Estimates, from a fitted model

ML-estimated melting point [K]
Na₈O₆Pb: 1200
K₄BeFe₂Ni₆S₁₂: 1200
Pr2B6AuBrO13: 1400
EuScS₃: 1700
monoclinic Si₆Br₄O₂ (P2₁/c): 780
TbHoBr₆: 1100
Ru₈Sn₉Tm₂₆: 1600
NaTeCN: 580
Mg3WO6: 2100
VPtIn: 1600
LaScS₃: 1800
Bi₀.₀₄Pb₀.₉₆S: 1300
Os₅Si₃: 2200
Rb₃CeI₆: 880
TaCoO₄: 2000
ScBr3: 1000
Mo₁.₃Mn₁.₇: 1700
monoclinic Cd₃Te₂I₂ (C2/c): 930
LuGe₂: 1400
Co₂.₆Fe₀.₄O₄: 1700
Sr₂Sb₃: 1300
Li₆Nb₄PtO₁₅: 1400
Ho₂₆Ru₈Sb₉: 1600
HoIO: 1800